Estimates for ideal, clean interfaces

PtSb (10-10) deposited on Cu₂ZnGeTe₄ (001) was studied in ML-estimated r2SCAN+rVV10 (remark: this method failed a lab check: work of separation), where its work of interfacial separation equals 0.83 J m⁻².

FePt (001) deposited on FeAl₃Si₂ (100) was studied in ML-estimated r2SCAN+rVV10, where its work of interfacial separation equals 4.25 J m⁻².

Within ML-estimated r2SCAN+rVV10, Cu (111) deposited on Pd₄S (100) is found to have a work of interfacial separation of 3.33 J m⁻².

Within ML-estimated r2SCAN+rVV10, Mo (110) deposited on CoB (001) is found to have a work of interfacial separation of 5.59 J m⁻².

Within ML-estimated r2SCAN+rVV10, P63/mcm Ta5N6(10-10) on Pm-3m HoHg(100) is found to have a work of interfacial separation of 4.4 J m⁻².

Pnma SrCO3(100) on R-3c InF3(0001) was studied in ML-estimated r2SCAN+rVV10, where its work of interfacial separation equals 0.84 J m⁻².

Within ML-estimated r2SCAN+rVV10, LaCd (100) deposited on AlInP₂ (001) [zincblende (100)] (remark: this method failed a lab check: work of separation) is found to have a work of interfacial separation of 2.38 J m⁻².

Pm-3m NbRh3(110) on Pa-3 RuTe2(110) was studied in ML-estimated r2SCAN+rVV10 (remark: this method failed a lab check: work of separation), where its work of interfacial separation equals 3.2 J m⁻².

CuAlSe₂ (110) deposited on NiF₂ (100) was studied in ML-estimated r2SCAN+rVV10, where its work of interfacial separation equals 0.55 J m⁻².

Within ML-estimated r2SCAN+rVV10, CrB₄ (001) deposited on Tc (0001) is found to have a work of interfacial separation of 5.31 J m⁻².

TiN (100) deposited on CoAl (100) was studied in ML-estimated r2SCAN+rVV10, where its work of interfacial separation equals 3.4 J m⁻².

CoAl(110) on Y-ended YB2(0001) (aluminium diboride structure) was studied in ML-estimated r2SCAN+rVV10 (remark: this method has passed no lab check, and failed one on pairs that react), where its work of separation (WoS) equals 3.12 J m⁻².

Within ML-estimated r2SCAN+rVV10, NiB (111) deposited on Rh (110) is found to have a work of interfacial separation of 4.27 J m⁻².

RbNdO₂ (0001) deposited on BP (111)B was studied in ML-estimated r2SCAN+rVV10, where its work of interfacial separation equals 0.71 J m⁻².

Pd₃Sn (100) deposited on RbN₃ (001) was studied in ML-estimated r2SCAN+rVV10 (remark: this method failed a lab check: work of separation), where its work of interfacial separation equals 0.78 J m⁻².

Ir (001) bonded to ZrC (001) (rock salt structure) was studied in ML-estimated r2SCAN+rVV10 (remark: this method has passed no lab check, and failed one on pairs that react), where its work of separation (WoS) equals 3.85 J m⁻².

Pnma Pt3Ge2(001) on P-62m Pd2Si(10-10) was studied in ML-estimated r2SCAN+rVV10, where its work of interfacial separation equals 2.61 J m⁻².

Within ML-estimated r2SCAN+rVV10, AlSb (110) deposited on RbCaF₃ (100) is found to have a work of interfacial separation of 0.57 J m⁻².

Within ML-estimated r2SCAN+rVV10, I41/amd WB(001) on Pnnm CuSe2(101) is found to have a work of interfacial separation of 1.94 J m⁻².

Within ML-estimated r2SCAN+rVV10, P4/mmm TiAl(001) on P63/mmc Zr3Al3C5(0001) is found to have a work of interfacial separation of 3.68 J m⁻².

Pd (111) bonded to N-ended Ta₂N (−12−11) (ε-Fe2N structure) was studied in ML-estimated r2SCAN+rVV10 (remark: this method has passed no lab check, and failed one on pairs that react), where its work of separation (WoS) equals 3.92 J m⁻².

Ti (0001) deposited on KLaO₂ (10-14) was studied in ML-estimated r2SCAN+rVV10 (remark: this method failed a lab check: work of separation), where its work of interfacial separation equals 1.27 J m⁻².

Within ML-estimated r2SCAN+rVV10, Y₂C₃ (100) deposited on TiSi₂ (010) [Cmcm] is found to have a work of interfacial separation of 2.73 J m⁻².

P42/mnm NiF2(110) on Fm-3m CeO2(111) was studied in ML-estimated r2SCAN+rVV10, where its work of interfacial separation equals 0.81 J m⁻².